Estimates for ideal, clean interfaces

With ML-r²SCAN+rVV10, we obtain for I4/mcm Zr2Ni(101) on Pm-3m YbPd(111) a work of separation of 3.21 J/m².

Calculations on P6/mmm TiB2(0001) on P42/mnm ZnF2(100) with ML-r²SCAN+rVV10 (remark: this method failed a lab check: work of separation) yield a work of separation of 3.46 J/m².

With ML-r²SCAN+rVV10, we obtain for the I-4 ZnIn2Te4(100)/F-43m ZnTe(110) interface a work of separation of 0.23 J/m².

Calculations on Pt3Sn(111) on TaSi2(10−11) with ML-r²SCAN+rVV10 (remark: this method has passed no lab check, and failed one on pairs that react) yield a work of separation of 3.47 J/m².

Calculations on the P6_3/mmc Ru(0001)/Fm-3m ScB12(111) interface with ML-r²SCAN+rVV10 yield a work of separation of 5.82 J/m².

With ML-r²SCAN+rVV10, we obtain for Pm-3m ScPd3(110) on Pm-3m MgAg(100) a work of separation of 3.1 J/m².

Calculations on the Pnma LaBO3(011)/Fd-3m MgAl2O4(111) interface with ML-r²SCAN+rVV10 yield a work of separation of 2.87 J/m².

With ML-r²SCAN+rVV10, we obtain for the Pm-3m ZrIr3(100)/I4_1/amd In2S3(001) interface (remark: this method failed a lab check: work of separation) a work of separation of 2.36 J/m².

Calculations on P63/mmc Ti2AlC(0001) on I4/mmm Pa(110) with ML-r²SCAN+rVV10 yield a work of separation of 3.75 J/m².

Calculations on the P4/mcc NbTe4(100)/I-42d CuAlSe2(110) interface with ML-r²SCAN+rVV10 (remark: this method failed a lab check: work of separation) yield a work of separation of 0.34 J/m².

With ML-r²SCAN+rVV10, we obtain for the C2/m Ga2O3(100)/R-3m CuCrO2(1-102) interface a work of separation of 1.95 J/m².

Calculations on the P2_1/c Ba2Bi2O5(100)/I4_1/amd CaCrO4(100) interface with ML-r²SCAN+rVV10 yield a work of separation of 0.64 J/m².

Calculations on the P-4m2 AlInAs2(112) [zincblende (110)]/Pmc2_1 ScAlN2(010) [wurtzite (10-10)] interface with ML-r²SCAN+rVV10 yield a work of separation of 1.56 J/m².

With ML-r²SCAN+rVV10, we obtain for the P6_3mc BeO(11-20)/Fddd RuGa2(010) interface a work of separation of 0.55 J/m².

Calculations on Pd(111) on Li3PO4(110) (lithiophosphate structure) with ML-r²SCAN+rVV10 (remark: this method failed a lab check: a work of adhesion's change between two substrates) yield a work of separation of 0.68 J/m².

With ML-r²SCAN+rVV10, we obtain for the C2/m Nb6C5(021)/P6_3/mmc Ru(0001) interface a work of separation of 3.94 J/m².

With ML-r²SCAN+rVV10, we obtain for the Fm-3m Ac(100)/P-3m1 Sm2O2S(0001) interface (remark: this method failed a lab check: work of separation) a work of separation of 1.71 J/m².

Calculations on the Fm-3m PtSn2(111)/I4_1md TaP(103) interface with ML-r²SCAN+rVV10 yield a work of separation of 1.17 J/m².

Calculations on the Pnma Ni2Ge(100)/P4/mmm FePt(100) interface with ML-r²SCAN+rVV10 yield a work of separation of 4.05 J/m².

Calculations on the I4/mcm Mo5Si3(100)/Im-3m Nb(100) interface with ML-r²SCAN+rVV10 yield a work of separation of 4.63 J/m².

With ML-r²SCAN+rVV10, we obtain for P41212 SiO2(001) on Fm-3m SrSe(100) a work of separation of 1.07 J/m².

With ML-r²SCAN+rVV10, we obtain for P63/mmc PdTe(0001) on F-43m GaAs(111)A (remark: this method failed a lab check: work of separation) a work of separation of 1.63 J/m².

With ML-r²SCAN+rVV10, we obtain for Pm-3m ErMg(110) on P6222 NbGe2(10-11) a work of separation of 2.77 J/m².

Calculations on the I4_1md NbAs(101)/Pnma NiSi(001) interface with ML-r²SCAN+rVV10 yield a work of separation of 3.05 J/m².